# Values estimated by a neural network

tetragonal NaSmTiO$_4$ [P4/nmm] was studied in ML-r²SCAN (remark: 4f levels left out), where its predicted band gap equals 3.1 eV. amorphous AlSiBO$_x$N$_y$ (Al:Si:B = 66:26:8, O:N = 83:17) was studied in ML-r2SCAN with HSE06's shift (remark: a learned potential made the glass; this method failed a lab check), where its predicted Tauc gap equals 5.5 eV. A (11$\bar{2}$0) slab of rhombohedral Ta$_3$Tl$_{15}$Cd$_3$W$_4$ [R$\bar{3}$m] was studied in ML-r²SCAN, where its work function equals 3.8 eV. A (001) slab of triclinic Bi$_2$O$_3$ [P$\bar{1}$] (from the bulk band edges) was studied in ML-r2SCAN+rVV10, where its ionization energy equals 5.2 eV. Within ML-r²SCAN, orthorhombic Mg$_6$PtSn$_2$ [Immm] is found to have a plasma frequency of 4.0 eV. An Al dopant on a Hf site in orthorhombic Hf$_2$SnO$_6$ [Pbcn] was studied in an ML model of the study of a defect (r2SCAN, against HSE06's band edges, with one trapped carrier's self-interaction removed) (remark: further charges may be stable), where its defect's formation energy in mid-gap, under the growth that favours it equals 1.1 eV. monoclinic LiMnP$_2$O$_7$ [C2] was studied in ML-r2SCAN+U, where its formation energy equals -2.4 eV/atom. cubic AgAl$_5$S$_8$ [F$\bar{4}$3m] was studied in ML-r²SCAN, where its electronic permittivity by r2SCAN equals 6.0. Within ML-HSE, Cs2Li4O3 [I4/mmm] is found to have an electronic permittivity of 3.1. Within ML-r²SCAN, the PdGa$_5$/GaAs(100) contact is found to have an interface energy of 0.6 J/m². Within ML-r2SCAN+rVV10, trigonal Cs$_6$Mn$_2$Cr$_6$Ge$_3$S$_{22}$ [P31m] is found to have a mean electron effective mass of 4 m_e. amorphous Si$_{0.39}$Ge$_{0.37}$Zn$_{0.17}$Ti$_{0.07}$O$_{1.83}$ was studied in ML-r2SCAN with HSE06's shift (remark: a learned potential made the glass; this method failed a lab check), where its predicted Tauc gap equals 4.9 eV. amorphous Ge40As23S32Te5 was studied in ML-r2SCAN+rVV10 (remark: a learned potential made the glass), where its density equals 4.2 g/cm³. A (11$\bar{2}$0) slab of trigonal Fr$_2$NaGdHF$_5$ [P3m1] was studied in ML-r²SCAN, where its ionization energy equals 4.8 eV. A (11$\bar{2}$0) slab of rhombohedral O$_4$Tl$_3$ [R$\bar{3}$] was studied in ML-BEEF-vdW, on RPBE's structures, where its adsorption energy of CO by BEEF-vdW equals -0.6 eV. tetragonal Hf$_2$MnCu [P4/mmm] was studied in ML-r²SCAN, where its phonon-limited resistivity at 300 K equals 31 μΩ cm.